Calculated results with some random noise added

1. m-HfO2, N-S pair (N_O–S_O): approximate HSE06 (remark: N_O–S_O(+5) may not be converged; the host may rearrange around N_O–S_O(+3); a level of N_O–S_O may be missing) transition level below conduction band (+5/+3) 4.32 eV
2. α-quartz SiO2 (space group P3_221, trigonal), Ga-Sn pair (Ga_Si–Sn_Si): approximate HSE06 transition level below conduction band (0/-1) 6.65 eV
3. cubic BAs (space group F-43m, cubic), As-As pair (As_B–As_B): approximate HSE06 (remark: at or just beyond a band edge in HSE06) transition level below conduction band (0/-1) 0.46 eV
4. rutile GeO2, F-H pair (F_O–H_i): approximate HSE06 (remark: at or just beyond a band edge in HSE06) transition level below conduction band (+2/0) -0.57 eV
5. diamond (C), Al-C pair (Al_C–C_i): approximate HSE06 (remark: the host may rearrange around Al_C–C_i(-3)) transition level below conduction band (-2/-3) 0.87 eV
6. 2H-MoS2 (space group P6_3/mmc, hexagonal), F-H pair (F_S–H_i): approximate HSE06 transition level below conduction band (0/-1) 0.32 eV
7. A-type La2O3, Al-O pair (Al_La–O_i): approximate HSE06 (remark: the host may rearrange around Al_La–O_i(+2)) transition level below conduction band (+2/+1) 4.6 eV
8. sinoite (Si2N2O), B-O pair (B_Si–O_N): approximate HSE06 transition level below conduction band (0/-2) 0.84 eV
9. 4H-SiC (space group P6_3mc, hexagonal), F-P pair (F_C–P_C): approximate HSE06 transition level below conduction band (+1/0) 0.47 eV
10. zinc-blende ZnSe (space group F-43m, cubic), Se vacancy defect: approximate HSE06 (remark: at or just beyond a band edge in HSE06) transition level below conduction band (0/-2) -0.02 eV
11. beta-Ga2O3 (space group C2/m), vacancy of Ga next to interstitial H: approximate HSE06 (remark: the host may rearrange around v_Ga–H_i(+1); v_Ga–H_i can rearrange into a lower defect) transition level below conduction band (+1/-1) 2.57 eV
12. c-BN, Mg-S pair (Mg_B–S_N): approximate HSE06 transition level below conduction band (+1/0) 5.28 eV
13. wurtzite GaN, C-Fe pair (C_Ga–Fe_Ga): approximate HSE06 transition level below conduction band (+1/0) 2.21 eV
14. Ga1 In1 O4 Zn1 (space group P2/m, monoclinic), Si-vacancy pair (Si_Ga–Vac_In), atomically ordered alloy: approximate HSE06 (remark: Si_Ga–v_In can rearrange into a lower defect) transition level below conduction band (-1/-2) 1.6 eV
15. corundum (Al2O3), F-vacancy pair (F_O–Vac_O): approximate HSE06 transition level below conduction band (0/-1) 0.95 eV
16. zinc-blende SiGe (space group F-43m), vacancy of Si next to interstitial F, an ordered alloy: approximate HSE06 (remark: v_Si–F_i(+1) can rearrange into a lower defect; v_Si–F_i(0) can rearrange into a lower defect) transition level below conduction band (+1/0) 0.8 eV
17. zircon-type ZrSiO4, La-vacancy pair (La_Zr–Vac_O): approximate HSE06 transition level below conduction band (+2/+1) 6.47 eV
18. m-ZrO2, La-Nb pair (La_Zr–Nb_Zr): approximate HSE06 transition level below conduction band (+1/0) 4.59 eV